Formula & Space group & Case & Method & Remark & Result \\
\hline
amorphous GaGeSiSe (atomic ratio Ga:Ge:Si:Se = 4:7:10:79) & - & - & ML-r²SCAN+D3 & a learned potential made the glass & formation energy per atom -0.2 eV atom⁻¹ \\
monoclinic Na5Sn2TeS6 & C2/m, No. 12 & - & ML-r²SCAN & - & bulk modulus K 27 GPa \\
Sr8Pu3SbSe2 & P-1 & - & ML-r²SCAN+rVV10 & - & shear modulus G 14 GPa \\
WSe2 monolayer/Ti3C2Cl2 interface & - & - & ML-r²SCAN+rVV10 with HSE06 band edges & this method failed a lab check & φ_Bn 1.1 eV \\
trigonal Mg2ZnP2 & P3m1, No. 156 & point defect Y_Mg & ML-HSE & further charges may be stable & trap level E_t − E_v (0/-) 1.7 eV \\
monoclinic lanthanum pentaphosphide(101) slab & P2_1/m, No. 11 & from the bulk band edges & ML-r²SCAN & - & ionisation energy 4.7 eV \\
cubic GdInGa8NiAu5(110) slab & Pm-3m, No. 221 & - & ML-RPBE & - & CO adsorption energy (RPBE) -0.8 eV \\
orthorhombic BaAl2BHO6 & Imm2, No. 44 & point defect Ba_Al, in the growth that favours it most & ML-r²SCAN with HSE06 band edges & further charges may be stable & formation energy with the Fermi level at midgap 3.6 eV \\
tetragonal Ba3RaS4 & P4/mmm, No. 123 & - & ML-r²SCAN+rVV10 & - & ΔE_f -2.4 eV atom⁻¹ \\
In0.4375Ga0.5625As/Al0.8125Ga0.1875As0.8125Sb0.1875 on InP(001) & - & - & ML-HSE06 + SOC & this method failed a lab check & CBM of Al0.8125Ga0.1875As0.8125Sb0.1875 relative to In0.4375Ga0.5625As 0.7 eV \\
Ni3In/ZrO2 stack & - & - & ML-r²SCAN & a learned potential made the glass; this method failed a lab check & gate electrode EWF 4.1 eV \\
In0.0625Ga0.9375As0.5P0.5/InGaP (31.25% In) heterostructure on GaAs(001) & - & - & ML-HSE06 + SOC & this method failed a lab check & CBM of In0.3125Ga0.6875P relative to In0.0625Ga0.9375As0.5P0.5 0.0 eV \\
hexagonal Ti4GeAs3 & P-6m2, No. 187 & - & ML-r²SCAN & - & bulk modulus K 124 GPa \\
NiOI2 bilayer & - & - & ML-r²SCAN+rVV10 & this method failed a lab check & separation energy per unit area 0.27 J/m² \\
rhombohedral SrSn2As2(0001) on a MAX-phase Zr2InN(0001) substrate & - & - & ML-r²SCAN+rVV10 & this method failed a lab check & work of separation per unit area 1.9 J/m² \\
amorphous titania & - & - & ML-r²SCAN & a learned potential made the glass & static relative permittivity 33 \\
orthorhombic Tm6Ni2Tl & Immm, No. 71 & - & ML-r²SCAN & 4f levels left out & estimated E_g 0.0 eV \\
rhombohedral MgZn4Cd3S8 & R-3, No. 148 & - & ML-r²SCAN+rVV10 & - & ΔE_f -0.9 eV atom⁻¹ \\
amorphous Ti59Zr19Ca22 & - & - & ML-r²SCAN & a learned potential made the glass & formation energy per atom 0.3 eV atom⁻¹ \\
P63/mmc Lu(10-10) on Fm-3m SrSe(100), fit 2 & - & - & ML-r²SCAN+rVV10 with HSE06 band edges & this method failed a lab check & φ_Bn 0.2 eV \\
amorphous SiO2/HfO2 interface modified by an oxide layer of 50 at.% Pb and 50 at.% Sc on a cation basis & - & - & ML-r²SCAN & a learned potential made the glass; this method failed a lab check; the HfO2 is largely crystalline & V_t shift -0.57 V \\
monoclinic Ca3WN4 & P2_1, No. 4 & - & ML-r²SCAN & - & shear modulus G 33 GPa \\
orthorhombic Zr2TiSi3(011) slab & Pmma, No. 51 & - & ML-r²SCAN & - & WF 4.0 eV \\
orthorhombic V3W5Cu2 & Pbcm, No. 57 & - & ML-r²SCAN & - & shear modulus G 101 GPa \\